Machine-learning estimates for materials that may not exist

Formula & Functional & Remark & Band offset VBM(first layer) − VBM(second layer) [eV] \\
\hline
junction between Pb0.5Sr0.5TiO3 and Ca0.5Pb0.5Hf0.75Ti0.25O3 (substrate: BaSn0.25Ti0.75O3(001)) & an ML model of a dielectric-dependent hybrid + spin-orbit coupling & this method failed a lab check & -0.10 \\
junction between β-In0.5Al1.5O3 and β-Ga0.5Al1.5O3 (substrate: β-Ga2O3(001)) & an ML model of a dielectric-dependent hybrid + spin-orbit coupling & this method failed a lab check & 0.03 \\
junction between strontium hafnate and lanthanum scandate (substrate: LaAl0.25Sc0.75O3(001)) & an ML model of a dielectric-dependent hybrid + spin-orbit coupling & this method failed a lab check & -0.53 \\
junction between β-Ga1.25Al0.75O3 and β-Al1.25In0.5Ga0.25O3 (substrate: β-In0.25Ga1.75O3(−201)) & an ML model of a dielectric-dependent hybrid + spin-orbit coupling & this method failed a lab check & -0.08 \\
β-Al0.5In0.5GaO3/β-Al0.5Ga1.5O3 on β-Al0.75Ga1.25O3(001) & an ML model of a dielectric-dependent hybrid + spin-orbit coupling & this method failed a lab check & 0.29 \\
junction between β-Ga2O3 and β-Al0.25In0.5Ga1.25O3 (substrate: β-Al1.25In0.25Ga0.5O3(001)) & an ML model of a dielectric-dependent hybrid + spin-orbit coupling & this method failed a lab check & -0.26 \\
junction between barium titanate and Y0.5La0.5ScO3 (substrate: SrTiO3(001)) & an ML model of a dielectric-dependent hybrid + spin-orbit coupling & this method failed a lab check & 0.26 \\
junction between β-In0.25Al0.75GaO3 and β-Al0.5In0.25Ga1.25O3 (substrate: β-Al0.75In0.25GaO3(010)) & an ML model of a dielectric-dependent hybrid + spin-orbit coupling & this method failed a lab check & -0.08 \\